## Mn8Zn3Cu3Ge4Pd6 (#8)
ML-r2SCAN results
estimated band gap: 0.00 eV